Crystal; Symmetry; Functional; Vacuum work function [eV]
(210)-oriented Hf2Co2Si2Ni surface; No. 225; ML-DFT-r2SCAN; 4.08